Rough figures, taken from calculations and perturbed at random.

The approximate r2SCAN (VASP, on a learned potential's structure, cutoff ev: 450, mesh ang: 32, semicore: True) average segregation energy per defect for a Σ13(510) grain boundary in W with Si in hole 3 is about -0.19 eV.
Property: barrier to long-range migration in three dimensions; system: C(i) migration in zincblende BN (2+ charge state); approximate HSE06 value: 1.64 eV.
Question: For Se substituting for Ge or Si at the interface of Ge grown on Si0.25Ge0.75(001) (0.79 × 10¹⁴ atoms per square centimeter) (remark: the alloy is an ordered stand-in), what is the solute segregation energy ΔE_seg referenced to a bulk-like site in Ge in approximate r2SCAN? Answer: about -0.1 eV.
The approximate HSE06 barrier to long-range migration in three dimensions for P(i) migration in wurtzite AlN (1- charge state) is 1.30 eV.
Density functional theory with approximate r2SCAN (Ansatz, on VASP's structure) puts the change in electron barrier height (ΔΦ_B,n) for sample 1 of the contact of amorphous Mo0.33Si0.67 on silicon with Si replaced by As at plane 4, site 1 (4 Si neighbours) at -0.71 eV.
Property: conduction-band edge of β-Al0.75Ga1.25O3 above that of β-Al0.5Ga1.5O3; system: the β-(AlxGa1−x)2O3 (x = 0.25)/β-(AlxGa1−x)2O3 (x = 0.375) interface (substrate: β-Al0.5Ga1.5O3(010)); approximate dielectric-dependent hybrid+SOC value: about 0.4 eV.
For a Sr–C defect pair (Sr(Zr)–C(O)) in monoclinic ZrO2 (P21/c) (remark: the host may rearrange around Sr_Zr(0)), the E_bind (positive means attraction) for neutral defects expected from approximate HSE06 is about 4.37 eV.
For Bi in place of As at the interface of AlAs on GaAs(001) (1.56×10¹⁴ per cm²), approximate HSE06 gives the interface segregation energy with respect to a bulk-like site in GaAs as about 0.0 eV.
With approximate r2SCAN with hybrid band edges, the electron barrier height for an amorphous Nd2O3/3C-SiC stack (remark: a learned potential made the glass; this method failed its lab check; 4f levels left out) is 2.56 eV.
Density functional theory with approximate HSE06 puts the barrier to long-range migration in three dimensions for Be migration by the interstitial mechanism in SiGe (F-43m, ordered zinc-blende, charge +2) at 0.27 eV.
In this work, the metastable transition level ε(-/0) measured down from the CBM for a Mg–F defect pair (Mg(Hf)–F(O)) in ordered Hf0.5Zr0.5O2 (Pc, atomically ordered alloy) at the approximate HSE06 level is about 4.4 eV.
[approximate HSE06+SOC] The valence-band edge of AlAs0.875Sb0.125 above that of Ge for AlAs0.875Sb0.125/Ge on GaAs(110) is about -1.0 eV.
